This document contains no calculations or measurements, only machine-learned estimates of what each named method would give. Some random noise has been added.

Checked the ML-estimated r2SCAN relaxed separation work for an overlayer of Sb(0001) on Ti-ended 211 MAX-type Ti2SnC(0001) with O at a coverage of 1.29 ML at the buried interface (remark: not checked against measurements) and got 0.1 J/m².
We consider Mo-ended SrMoO3(001) (cubic perovskite structure) covered first with C impurities at 4.8e14 cm⁻² and then with Mo(110) (remark: not checked against measurements), for which the ML-estimated r2SCAN relaxed film-substrate work of separation is 1.7 J/m2.
In this work, the relaxed adhesion energy (work per area to split the interface, minimized over which surface keeps the impurity) for Pb(001)/TaSi2(11-21) (C40 structure) with F at 0.60 monolayer coverage between film and substrate (remark: this method has passed no lab check, and failed one on pairs that react) at the ML-estimated r2SCAN+rVV10 level is 1.1 J/m2.
ML-estimated r2SCAN+rVV10 relaxed separation work for the Cd(0001)-on-HfO2(110) (polar orthorhombic hafnia structure) interface carrying an amount of Zr equivalent to 0.90 ML (remark: this method failed a lab check: a work of adhesion's change between two substrates): about 2.66 J/m².
We consider Tl(0001) on TiC(001) (rock salt structure) with Cl at an areal density of 13.4 nm^-2 where the two meet (remark: this method has passed no lab check, and failed one on pairs that react), for which the ML-estimated r2SCAN+rVV10 work of adhesion (energy per area to part the interface into relaxed surfaces, leaving the impurity where the energy is lower) is 0.4 J/m2.
In the case of an overlayer of Pt(001) on KCl(110) (rock salt structure) with 2.9 atoms/nm² of P at the buried interface (remark: not checked against measurements), the relaxed work of separation (impurity left on the energetically preferred surface) from ML-estimated r2SCAN is 0.2 J/m2.
With the ML-estimated r2SCAN functional, the interfacial work of separation for the Cu(001)/V-ended V2AlC(0001) (211 MAX structure) interface after the addition of 4.0 atoms/nm² of C (remark: not checked against measurements) works out to 3.8 J/m².
